# Approximate values from a learned model for possibly hypothetical materials (not first-principles results)

We ran ML-DFT-r2SCAN on ZnCr2Rh2AuS8 (C2/m) (calculated at 300 K) and found that its median relaxation time of heat-carrying phonons is 24 ps. We ran ML-r2SCAN+U on TcNiO3 (P-1) (at 300 K) and found that its median relaxation time of heat-carrying phonons is 15 ps. We ran ML-DFT-r2SCAN on PdNb3O8 (P21/c) (calculated at 300 K) and found that its median relaxation time of heat-carrying phonons is 5 ps. We ran ML-r2SCAN+rVV10 on YI3 (P-31m) (calculated at 300 K) and found that its median relaxation time of heat-carrying phonons is 11 ps. We ran ML-DFT-r2SCAN on ZnMnAsF (P4/nmm) (at 300 K) and found that its median relaxation time of heat-carrying phonons is 5 ps. When Tc3RuF16 (I-4) (calculated at 300 K) is calculated with ML-r2SCAN+rVV10, the median relaxation time of heat-carrying phonons is 7 ps. We ran ML-r2SCAN+rVV10 on KLiZrSe3 (P21/m) (calculated at 300 K) and found that its median relaxation time of heat-carrying phonons is 7 ps. We ran ML-DFT-r2SCAN on GdAsO4 (I41/amd) (calculated at 300 K) and found that its median relaxation time of heat-carrying phonons is 15 ps. We ran ML-DFT-r2SCAN on Al4InGa10N15 (P21/m) (calculated at 300 K) and found that its median relaxation time of heat-carrying phonons is 93 ps. When BaNi4O5 (Immm) (calculated at 300 K) is calculated with ML-r2SCAN+U, the median relaxation time of heat-carrying phonons is 7 ps. When Ga3WO6(ScO3) (P63) (calculated at 300 K) is calculated with ML-DFT-r2SCAN, the median relaxation time of heat-carrying phonons is 10 ps. We ran ML-DFT-r2SCAN on CaMg2Ga2N4 (Cm) (calculated at 300 K) and found that its median relaxation time of heat-carrying phonons is 10 ps.